Sr₃NiPd₂Pt₃ (No. 12) was studied in ML-r2SCAN meta-GGA, where its resistivity at 300 K equals 34 μΩ cm.
HfCo₂Si₂ (No. 57) was studied in ML-r2SCAN meta-GGA, where its resistivity at 300 K equals 36 μΩ cm.